Formula & Space group & System & Functional & Remark & Result \\
\hline
YSn₃ on 3C-SiC(110) & - & - & ML-DFT (r2SCAN) & - & interface energy 1.8 J/m^2 \\
orthorhombic GaAgLa₂S₅ & Cmc2₁ & - & ML-r²SCAN+rVV10 & - & electron band mass 0.7 m₀ \\
rhombohedral Co₃Ti₄Zr₈N₉ & R3̄m & - & ML-DFT (r2SCAN) & - & G 135 GPa \\
CdBi & Cm & - & ML-DFT (r2SCAN) & - & predicted band gap E_g 0.0 eV \\
cubic Sr₃SnO(110) on top of trigonal CaZn₂P₂(0001) & - & - & ML-r²SCAN+rVV10 with HSE06 band edges & this method failed a lab check & Schottky barrier to the conduction band 0.5 eV \\
monoclinic TaZrThC₂ & Cm & - & ML-DFT (r2SCAN) & - & predicted band gap E_g 0.0 eV \\
glassy Te₄₀Sb₃₀Se₂₀Ge₁₀ & - & - & ML-r²SCAN+rVV10 & a learned potential made the glass & density ρ 5.5 g/cm³ \\
hexagonal Bi₉AgOs₂₆ & P6₃/mcm & - & ML-r²SCAN+rVV10, quasi-harmonic to first order & - & r²SCAN orientation-averaged coefficient of linear thermal expansion at 300 K 9 10⁻⁶/K \\
film of rhombohedral Fe₂O₃(011̄2) on cuprite Cu₂O(111) & - & - & ML-r²SCAN+rVV10 & this method failed a lab check & interfacial work of separation 1.6 J/m^2 \\
BeSiAs2 & I-42d & interstitial H, in the growth that favours it most & ML-r²SCAN with HSE06 band edges & further charges may be stable & defect formation enthalpy with the Fermi energy at midgap 2.2 eV \\
Ge2SiP3 & C2/m & Si vacancy & ML-r²SCAN+rVV10 with HSE06 band edges & further charges may be stable & acceptor ionization energy (0/−1) 0.9 eV \\
NaNbO₃/Sr₀.₅Ba₀.₅TiO₃ grown on SrTiO₃(001) & - & - & an ML model of a dielectric-dependent hybrid + SOC & this method failed a lab check & barrier height for holes going from NaNbO₃ to Ba₀.₅Sr₀.₅TiO₃ -0.4 eV \\
TiAl(101) deposited on CaCO₃(101̄4) & - & - & ML-r²SCAN+rVV10 with HSE06 band edges & - & Schottky barrier to the conduction band 2.7 eV \\
tetragonal In₂Ru₂Hf & I4/mmm & - & ML-DFT (r2SCAN) & - & predicted band gap E_g 0.0 eV \\
Sr0.5Ca0.5TiO3/SrSnO3 on NdScO3(001) & - & - & an ML model of a dielectric-dependent hybrid + SOC & this method failed a lab check & barrier height for electrons going from Sr₀.₅Ca₀.₅TiO₃ to SrSnO₃ 0.0 eV \\
tetragonal Ga₂BaSe₄ & I4̄ & Li_Ba defect & ML-hybrid DFT (HSE06) & further charges may be stable & acceptor ionization energy (0/−1) 0.4 eV \\
Co(0001)–1L-GaTe interface & - & - & ML-r²SCAN+rVV10 with HSE06 band edges & this method failed a lab check & Schottky barrier to the conduction band 0.6 eV \\
orthorhombic TiZn₂O₄ & Imma & Coᵢ defect & an ML model of the study of a defect (r²SCAN, against HSE06's band edges) & further charges may be stable & E_form (mid-gap Fermi level, growth conditions favoring the defect) 0.6 eV \\
tetragonal Mo₇Al & P4/mmm & (113) slab & ML-DFT (r2SCAN) & - & work function φ 4.4 eV \\
orthorhombic Lu₂Sr₂O₅ & Ima2 & (010) slab & ML-r²SCAN+rVV10 & - & VBM depth below vacuum 5.3 eV \\
orthorhombic SnCaBa₂O₅ & Amm2 & - & ML-DFT (r2SCAN) & - & predicted band gap E_g 3.1 eV \\
Ti₃SiC₂ on Ga₂AsP(001) & - & - & ML-DFT (r2SCAN) & - & interface energy -0.9 J/m^2 \\
cubic YNiBi(110)/orthorhombic TlF(001) interface & - & - & ML-r²SCAN+rVV10 with HSE06 band edges & - & barrier height for holes going from YNiBi to TlF 3.2 eV \\
rhombohedral PaCsP₂ & R3̄m & - & ML-r²SCAN+rVV10 & - & electron band mass 4 m₀ \\